Estimates for ideal, clean interfaces

Na(110)/C(0001) (graphite type) stack / ML-predicted r²SCAN+rVV10 (remark: this method failed its lab check) / work of separation: 0.42 J m⁻²
Pm-3m ScPt3(100) on P6/mmm VB2(10-12) / ML-predicted r²SCAN+rVV10 / work of separation: 4.65 J m⁻²
LiZn(100) grown on Ni2B(101) / ML-predicted r²SCAN+rVV10 / work of separation: 2.89 J m⁻²
Pd13Te3(100) grown on Bi2OS2(001) / ML-predicted r²SCAN+rVV10 (remark: this method failed a lab check: work of separation) / work of separation: 1.21 J m⁻²
Ru(0001) grown on SrY2O4(100) / ML-predicted r²SCAN+rVV10 (remark: this method failed a lab check: work of separation) / work of separation: 0.93 J m⁻²
Y2C(0001) grown on CuS(0001) / ML-predicted r²SCAN+rVV10 / work of separation: 5.17 J m⁻²
Cmc21 Si2N2O(100) on Cm ScAl3N4(010) [wurtzite (11-20)] / ML-predicted r²SCAN+rVV10 / work of separation: 3.23 J m⁻²
Mo3Te4(11-20) grown on Sm2O2Te(101) / ML-predicted r²SCAN+rVV10 (remark: this method failed a lab check: work of separation) / work of separation: 0.6 J m⁻²
NbTe2(20-1) grown on MoB(001) / ML-predicted r²SCAN+rVV10 / work of separation: 1.48 J m⁻²
HfRu(100) grown on TiSi2(001) (Fddd) / ML-predicted r²SCAN+rVV10 / work of separation: 4.77 J m⁻²
P63/mmc V2AlC(0001) on Im-3m V(100) / ML-predicted r²SCAN+rVV10 / work of separation: 4.59 J m⁻²
LaH2(111) grown on Ni(110) / ML-predicted r²SCAN+rVV10 / work of separation: 3.08 J m⁻²